Machine-learning estimates for real and hypothetical materials (not first-principles results):

According to ML-r²SCAN with HSE06 band edges, Mg on Al's site in Cu2Al2SeS3 (space group C2) (in the growth that favours it most) (remark: further charges may be stable) has a midgap formation energy of 0.01 eV.
At the ML-HSE06+SOC level, the AlGaN (50% Al)/MgZnO (25% Mg) interface on ZnO(0001) (remark: this method failed a lab check) shows a VBO (Al₀.₅Ga₀.₅N relative to Mg₀.₂₅Zn₀.₇₅O) of -0.05 eV.
According to ML-r²SCAN+rVV10, double-layer PbBi₂O₄ (remark: this method failed a lab check) has a work of separation of 0.382 J/m2.
According to ML-r2SCAN meta-GGA, tetragonal Pa₅Cu₃ (space group P4/mmm, no. 123) has a rigidity modulus of 43.5 GPa.
At the ML-r2SCAN meta-GGA level, cubic Y₆Al₁₂SiNi₃Au₂ (space group Pm-3m, no. 221) shows a plasma frequency ω_p of 2.57 eV.
According to ML-r2SCAN meta-GGA, monoclinic Zr₉B₁₀N₄ (space group P2₁, no. 4) has an E_f of -1.32 eV per atom.
At the ML-r2SCAN meta-GGA level, the (201) surface of Pd3Ge4 (space group Pnma) shows a work function Φ of 4.62 eV.
According to ML-r2SCAN meta-GGA, the (31-3) surface of Cs3GeIr2W (space group C2/m) has a work function Φ of 1.84 eV.
According to ML-r²SCAN+U, orthorhombic LiAl₆Co₄O₁₆ (space group Pmma, no. 51) has a bulk modulus K of 218 GPa.
According to ML-r²SCAN+rVV10, amorphous Si30N52H18 at 3.210 g/cm³ (remark: a learned potential made the glass) has a Young's modulus of 324 GPa.
At the ML model of a dielectric-dependent hybrid+SOC level, SrSn0.25Ti0.75O3/PbHf0.5Ti0.5O3 on SrHf0.5Sn0.5O3(001) (remark: this method failed a lab check) shows a VBO (SrSn₀.₂₅Ti₀.₇₅O₃ relative to PbHf₀.₅Ti₀.₅O₃) of -0.81 eV.
According to ML-HSE06 hybrid DFT, a S dopant on a F site (S_F) in orthorhombic Mg₂(ScO₃)F (space group Pnma, no. 62) (remark: further charges may be stable) has an acceptor ionization energy (0/-) of 1.64 eV.
According to ML-r²SCAN+rVV10, BaPtS3 (space group P63/mmc) (at 300 K) has a κ_lat without phonon-isotope scattering of 6.0 W m-1 K-1.
According to ML-r²SCAN+rVV10, the cubic Li₃NbO₄(110)/orthorhombic WP₂(010) interface (remark: this method failed a lab check) has a work of separation of 0.56 J/m2.
According to ML-r²SCAN+rVV10 with HSE06 band edges, cubic Ho₂O₃(110) on an orthorhombic PdS₂(001) substrate (remark: 4f levels left out) has a VBO (Ho₂O₃ relative to PdS₂) of -1.23 eV.
At the ML-r²SCAN+rVV10 level, the Ta(111)/SnS₂ monolayer contact shows a work per unit area to rigidly separate the interface of 8.95 J/m2.